## Cu2SrSnSe4 [I-42m]
ML-r²SCAN+rVV10 and r²SCAN results
hole polaron mass: 0.6 m_e

## Ba3Sr3Sb2N2 [P6_3/mmc]
ML-r²SCAN+rVV10 and r²SCAN results
hole polaron mass: 0.35 m_e

## Ge2Se3S [I4_1/acd]
ML-r²SCAN+rVV10 and r²SCAN results
hole polaron mass: 1.9 m_e

## CdMoN2 [P63/mmc]
ML-DFT-r2SCAN results
hole polaron mass: 0.6 m_e

## SrNdNaTe3 [P2/c]
ML-r²SCAN+rVV10 and r²SCAN results
hole polaron mass: 0.7 m_e

## Ba9Zr8SnO27 [P-31m]
ML-DFT-r2SCAN results
hole polaron mass: 6 m_e

## HgAl4P4S [R3m]
ML-DFT-r2SCAN results
hole polaron mass: 1.1 m_e

## Li2MoO4(SeO3) [P2_1]
ML-DFT-r2SCAN results
hole polaron mass: 18 m_e